Task: estimate the ML-r2SCAN meta-GGA result for Mo4RhB4 (P-4m2).
Answer: predicted band gap 0.00 eV

Q: What does ML-HSE06 hybrid DFT give for the (011) Sr2SnO3 surface (Immm) (from the bulk band edges)?
A: The ionization potential is 3.66 eV.

Q: What does ML-r2SCAN meta-GGA give for Sr2MgZnGe2 (Cmm2)?
A: The plasma frequency is 1.18 eV.

Q: What does ML-r2SCAN meta-GGA give for YIrSn3 (I4mm)?
A: The formation energy is -0.42 eV per atom.

Task: estimate the ML-r2SCAN+rVV10 result for As0.56Te0.3Ge0.14 glass (remark: a learned potential made the glass).
Answer: Young's modulus 25.1 GPa

Q: What does ML-r2SCAN+rVV10 give for Cs2NaCaH5 (I4mm)?
A: The hole mass is 1.46 m_e.

Q: What does ML-r2SCAN+rVV10 give for BiIn2GaS6 (P2_1/m)?
A: The shear modulus is 22.7 GPa.

Task: estimate the ML-r2SCAN meta-GGA result for Cs6La4PuUS12 (C2/c) (for T = 300 K).
Answer: isotopically pure lattice thermal conductivity 1.60 W/(m K)

Q: What does ML-HSE06 with spin–orbit coupling give for the Ga0.5In0.5As/In0.4375Al0.5625As0.4375Sb0.5625 interface (substrate: InAs(110)) (remark: this method failed a lab check)?
A: The electron barrier from the first layer into the second is 1.07 eV.

Q: What does ML-r2SCAN+rVV10 give for Fr2CsAg6Cl9 (C2/m) (remark: without LO-TO splitting)?
A: The highest zone-center phonon frequency is 253 cm⁻¹.

Q: What does ML-r2SCAN meta-GGA give for Rb4Zn3F10 (Cmce)?
A: The mean electron effective mass is 0.52 electron masses.

Task: estimate the ML-r2SCAN meta-GGA result for the (201) Bi2BeGa2O7 surface (P-42_1m).
Answer: ionization potential 5.99 eV